{"formula": "BaSiF₆(112̄0) [R3̄m] grown on InP(100) [F4̄3m], fit 2", "xc": "ML-r²SCAN+rVV10 with HSE06 band edges", "valence band offset Ev(BaSiF₆) − Ev(InP) [eV]": -5.68}
{"formula": "GeAsSe(001) [Pnna] grown on NiSi₃P₄(100) [I4̄2m]", "xc": "ML-r²SCAN+rVV10 with HSE06 band edges", "valence band offset Ev(GeAsSe) − Ev(NiSi₃P₄) [eV]": -0.68}
{"formula": "CsAuCl₃(001) [I4/mmm] grown on Zr₃GeO₈(001) [I4̄2m]", "xc": "ML-r²SCAN+rVV10 with HSE06 band edges", "valence band offset Ev(CsAuCl₃) − Ev(Zr₃GeO₈) [eV]": 2.71}
{"formula": "P-4m2 HgCdTe2(100) [zincblende (110)] on Imma Zn2SnO4(010) [spinel (110)]", "xc": "ML-r²SCAN+rVV10 with HSE06 band edges", "valence band offset Ev(HgCdTe₂) − Ev(Zn₂SnO₄) [eV]": 2.03}
{"formula": "ThOS(001) [P4/nmm] grown on NaCl(100) [Fm3̄m]", "xc": "ML-r²SCAN+rVV10 with HSE06 band edges", "valence band offset Ev(ThOS) − Ev(NaCl) [eV]": 1.74}
{"formula": "Pbam Bi2Al4O9(100) on Pnma YScO3(100), fit 2", "xc": "ML-r²SCAN+rVV10 with HSE06 band edges", "valence band offset Ev(Bi₂Al₄O₉) − Ev(YScO₃) [eV]": 0.52}
{"formula": "GeS(001) [Pnma] grown on CuGaSe₂(110) [I4̄2d], fit 2", "xc": "ML-r²SCAN+rVV10 with HSE06 band edges", "valence band offset Ev(GeS) − Ev(CuGaSe₂) [eV]": -0.07}
{"formula": "YCrO₃(100) [Pnma] grown on Mg₂Si(111) [Fm3̄m]", "xc": "ML-r²SCAN+rVV10 with HSE06 band edges", "valence band offset Ev(YCrO₃) − Ev(Mg₂Si) [eV]": -2.95}
{"formula": "I-42d CuBS2(110) on Fd-3m Si(111)", "xc": "ML-r²SCAN+rVV10 with HSE06 band edges", "valence band offset Ev(CuBS₂) − Ev(Si) [eV]": -0.98}
{"formula": "LaSF(001) [P4/nmm] grown on La₂TiO₅(001) [Pnma]", "xc": "ML-r²SCAN+rVV10 with HSE06 band edges", "valence band offset Ev(LaSF) − Ev(La₂TiO₅) [eV]": 0.77}
{"formula": "Na₂O(110) [Fm3̄m] grown on SnO₂(100) [P4₂/mnm]", "xc": "ML-r²SCAN+rVV10 with HSE06 band edges", "valence band offset Ev(Na₂O) − Ev(SnO₂) [eV]": 1.55}
{"formula": "Cu₂O(110) [Pn3̄m] grown on GaAs(110) [F4̄3m]", "xc": "ML-r²SCAN+rVV10 with HSE06 band edges", "valence band offset Ev(Cu₂O) − Ev(GaAs) [eV]": -0.40}
{"formula": "SmSI(0001) [R3̄m] grown on PbTi₃O₇(001) [P2₁/m]", "xc": "ML-r²SCAN+rVV10 with HSE06 band edges", "remark": "4f levels left out", "valence band offset Ev(SmSI) − Ev(PbTi₃O₇) [eV]": 0.25}
{"formula": "CdZnTe₂(100) [P4̄m2] [zincblende (110)] grown on MoTe₂(0001) [P6₃/mmc]", "xc": "ML-r²SCAN+rVV10 with HSE06 band edges", "valence band offset Ev(CdZnTe₂) − Ev(MoTe₂) [eV]": -0.16}
{"formula": "R-3m KLaO2(10-14) on P4/nmm Ba2OTe(001)", "xc": "ML-r²SCAN+rVV10 with HSE06 band edges", "valence band offset Ev(KLaO₂) − Ev(Ba₂OTe) [eV]": -1.15}
{"formula": "ZnCl₂(100) [Pna2₁] grown on CaSe(100) [Fm3̄m]", "xc": "ML-r²SCAN+rVV10 with HSE06 band edges", "valence band offset Ev(ZnCl₂) − Ev(CaSe) [eV]": -2.26}
{"formula": "ZnS(110) [F4̄3m] grown on SiO₂(101̄1) [P3₂21], fit 2", "xc": "ML-r²SCAN+rVV10 with HSE06 band edges", "valence band offset Ev(ZnS) − Ev(SiO₂) [eV]": 2.34}
{"formula": "P63mc PbI2(0001) [4H polytype] on Fm-3m CaS(100)", "xc": "ML-r²SCAN+rVV10 with HSE06 band edges", "valence band offset Ev(PbI₂) − Ev(CaS) [eV]": -1.13}
{"formula": "P-4m2 AlInP2(100) [zincblende (110)] on F-43m SiC(110)", "xc": "ML-r²SCAN+rVV10 with HSE06 band edges", "valence band offset Ev(AlInP₂) − Ev(SiC) [eV]": 0.67}
{"formula": "P4/mbm RbAlF4(100) on P4/mmm Ca3BN3(110)", "xc": "ML-r²SCAN+rVV10 with HSE06 band edges", "valence band offset Ev(RbAlF₄) − Ev(Ca₃BN₃) [eV]": -6.92}
{"formula": "CaTiO₃(010) [Pnma] grown on Mg₃P₂(110) [Ia3̄]", "xc": "ML-r²SCAN+rVV10 with HSE06 band edges", "valence band offset Ev(CaTiO₃) − Ev(Mg₃P₂) [eV]": -2.76}
{"formula": "AlGaN₂(100) [Pmc2₁] [wurtzite (11-20)] grown on YScO₃(110) [Pnma]", "xc": "ML-r²SCAN+rVV10 with HSE06 band edges", "valence band offset Ev(AlGaN₂) − Ev(YScO₃) [eV]": 1.27}
{"formula": "KN₃(100) [I4/mcm] grown on CsH(111) [Fm3̄m]", "xc": "ML-r²SCAN+rVV10 with HSE06 band edges", "valence band offset Ev(KN₃) − Ev(CsH) [eV]": -1.86}
{"formula": "Ga₂AsP(001) [P4̄m2] [zincblende (100)] grown on TiO₂(112) [I4₁/amd]", "xc": "ML-r²SCAN+rVV10 with HSE06 band edges", "valence band offset Ev(Ga₂AsP) − Ev(TiO₂) [eV]": 3.22}
{"formula": "SiB₃(110) [Imma] grown on SrCaSi(100) [Pnma]", "xc": "ML-r²SCAN+rVV10 with HSE06 band edges", "valence band offset Ev(SiB₃) − Ev(SrCaSi) [eV]": -0.63}
{"formula": "NaAlF₄(010) [Cmcm] grown on Si(110) [Fd3̄m], fit 2", "xc": "ML-r²SCAN+rVV10 with HSE06 band edges", "valence band offset Ev(NaAlF₄) − Ev(Si) [eV]": -4.57}
{"formula": "BaSe(100) [Fm3̄m] grown on AlSb(110) [F4̄3m]", "xc": "ML-r²SCAN+rVV10 with HSE06 band edges", "valence band offset Ev(BaSe) − Ev(AlSb) [eV]": -1.42}
{"formula": "CdCl₂(0001) [R3̄m] grown on YSF(101̄0) [P6₃/mmc]", "xc": "ML-r²SCAN+rVV10 with HSE06 band edges", "valence band offset Ev(CdCl₂) − Ev(YSF) [eV]": -1.83}
{"formula": "SrMg₂Sb₂(0001) [P3̄m1] grown on ZnO(101̄0) [P6₃mc]", "xc": "ML-r²SCAN+rVV10 with HSE06 band edges", "valence band offset Ev(SrMg₂Sb₂) − Ev(ZnO) [eV]": 2.36}
{"formula": "BeS(110) [F4̄3m] grown on PbCl₂(001) [Pnma]", "xc": "ML-r²SCAN+rVV10 with HSE06 band edges", "valence band offset Ev(BeS) − Ev(PbCl₂) [eV]": 1.25}
{"formula": "ScNbO₄(110) [P2/c] grown on PbTi₃O₇(100) [P2₁/m]", "xc": "ML-r²SCAN+rVV10 with HSE06 band edges", "valence band offset Ev(ScNbO₄) − Ev(PbTi₃O₇) [eV]": -1.34}
{"formula": "Zn₂PN₃(100) [Cmc2₁] grown on WSe₂(0001) [P6₃/mmc]", "xc": "ML-r²SCAN+rVV10 with HSE06 band edges", "valence band offset Ev(Zn₂PN₃) − Ev(WSe₂) [eV]": -0.53}